ML-r2SCAN predicts that tetragonal intermetallic AgPt₈ in I4/mmm, No. 139 has an electron-phonon resistivity at 300 K of 12.6 uOhm cm.
ML-r2SCAN gives trigonal In₆Ba₃Te₂Se₇ in P3̄1m, No. 162 an ε_elec from r2SCAN of 6.77.
ML-r2SCAN with HSE06 band edges predicts that hydrogen in an interstitial position (Hᵢ) in wurtz-stannite HgCu₂SiS₄ (in the growth environment that most promotes this defect) (remark: further charges may be stable) has an E_form (EF at midgap) of 1.56 eV.
ML-r2SCAN gives a (011̄8)-oriented surface of rhombohedral strontium calcium sulfide (SrCaS₂) in R3̄m, No. 166 an ionization potential of 4.81 eV.
ML-r2SCAN+rVV10 with HSE06 band edges predicts that the TaSe₂–1L BiOCl interface (remark: this method failed a lab check) has a barrier height ΦBn of 0.93 eV.
ML-HSE06+SOC predicts that InAs/In0.8125Al0.1875P on GaAs0.125Sb0.875(001) (remark: this method failed a lab check) has a VBM of InAs relative to In₀.₈₁₂₅Al₀.₁₈₇₅P of 0.32 eV.
ML-PBEsol predicts that tetragonal intermetallic Hf₂NbRh in P4/mmm, No. 123 has an electron-phonon resistivity at 300 K of 21.9 uOhm cm.
ML-r2SCAN+rVV10 gives monoclinic PbSCl in C2/m, No. 12 a hole effective mass of 0.78 m₀.
ML-r2SCAN with HSE06 band edges gives an oxygen interstitial (Oᵢ) in orthorhombic RaCO₃ in Pmmn, No. 59 (remark: further charges may be stable) a transition level ε(0/-1) measured from the VBM of 2.34 eV.
ML-HSE06 gives RuSiS in Pmn21 a formation energy from the elements of -0.63 eV atom⁻¹.
ML-r2SCAN+rVV10 with HSE06 band edges gives Pm3̄m ScF₃ (100) covered by R3̄ Mo₃Te₄ (011̄2) (remark: this method failed a lab check) a barrier height ΦBn of 2.61 eV.
ML-r2SCAN gives melt-quenched amorphous Si₀.₆₅Al₀.₂₅La₀.₁OxNy (N/(N+O) = 0.39) (remark: a learned potential made the glass) a form. energy of -2.26 eV atom⁻¹.
ML-r2SCAN predicts that monoclinic Lu₂Hf₃CO in P2₁/m, No. 11 has a predicted bandgap energy of 0.00 eV.
ML-r2SCAN gives monoclinic intermetallic Pt₅Co₉NiPd₅ in P2₁, No. 4 an incompressibility of 208 GPa.
ML-r2SCAN+rVV10 with HSE06 band edges gives the HfN (100)–1L InSe interface (remark: this method failed a lab check) a barrier height ΦBn of 0.43 eV.
ML-r2SCAN+U gives rhombohedral zirconium cadmium nickel oxide (Zr₂CdNi₃O₁₀) in R3, No. 146 a formation energy from the elements of -1.93 eV atom⁻¹.
ML-HSE06+SOC gives Si0.78125Ge0.125Sn0.09375/In0.1875Al0.8125P on GaAs(001) (remark: this method failed a lab check) a CBM of In₀.₁₈₇₅Al₀.₈₁₂₅P relative to Si₀.₇₈₁₂₅Ge₀.₁₂₅Sn₀.₀₉₃₇₅ of 0.10 eV.
ML-r2SCAN gives the (210) surface of TiPt3 in Pm-3m a WF of 4.82 eV.
ML-r2SCAN gives tetragonal praseodymium vanadium germanide (PrV₂Ge₂) in I4/mmm, No. 139 an elastic shear modulus of 61 GPa.
ML-r2SCAN gives Nb7Fe17Ga4Al4 in I4/mmm an elastic shear modulus of 96 GPa.
ML-r2SCAN predicts that a (101̄0)-oriented surface of hexagonal hafnium thallium nitride (Hf₂TlN) in P6₃/mmc, No. 194 has a WF of 3.69 eV.
ML-r2SCAN gives the neutral oxygen vacancy (VO) in monoclinic lead zirconium oxide (PbZrO₄) in P2₁, No. 4 (O-rich) a formation energy of 1.83 eV.
ML-r2SCAN+rVV10 gives bilayer CaSeO3 (remark: this method failed a lab check) a work of separation W_sep of 0.311 J/m².
ML-r2SCAN+rVV10 with HSE06 band edges gives R3c ZnSnO₃ (112̄0) covered by P6/mmm LaZn₅ (101̄0) (remark: this method failed a lab check) a barrier height ΦBn of -0.36 eV.
ML-r2SCAN predicts that a (101)-oriented surface of triclinic barium strontium vanadium oxide (Ba₆Sr₄V₆O₂₅) in P1, No. 1 (from the bulk band edges) has an ionization potential of 5.57 eV.
ML-r2SCAN+rVV10 gives Pna2₁ ZnGeN₂ (120) covered by Fm3̄m TaN (100) (remark: this method failed a lab check) a W_sep of 2.46 J/m².
ML-r2SCAN+rVV10 with HSE06 band edges gives R3̄m BaSiF₆ (112̄0) covered by P6₃mc MoN (101̄0) (remark: this method failed a lab check) a barrier height ΦBn of 3.55 eV.
ML-r2SCAN+D3 gives melt-quenched amorphous As₂₁Ge₁₅Si₈Te₅₆ (remark: a learned potential made the glass) a form. energy of 0.07 eV atom⁻¹.
ML-HSE06 predicts that a (010)-oriented surface of orthorhombic Ta₂Cd₃Ge₅Bi₆O₂₆ in Pccm, No. 49 (from the bulk band edges) has an ionization potential of 5.06 eV.
ML-r2SCAN predicts that NaYMo2O8 in I-4 has a static dielectric constant κ of 12.2.
ML-r2SCAN predicts that triclinic Sr₂Sb₂O₇ in P1̄, No. 2 has a predicted bandgap energy of 2.57 eV.
ML-r2SCAN+rVV10 predicts that melt-quenched amorphous Al₀.₆₁Zr₀.₃₅Ta₀.₀₄O₁.₇₁₅ (remark: a learned potential made the glass) has a ρ of 4.40 g/cm³.